# Values estimated by a neural network for real and hypothetical materials

Compound; Space group; Theory; Result
LaBaLiTeO₆; #216; ML-HSE; static dielectric constant 25
C₁₄H₁₄N₄O₆; #2; ML-r²SCAN; bulk modulus 15 GPa